Predictions of a model fitted to DFT for materials that may not exist (not calculations)

Al2Tl5V3Te5O30 [P-1, #2] by ML-HSE06 hybrid DFT => predicted band gap 3.14 eV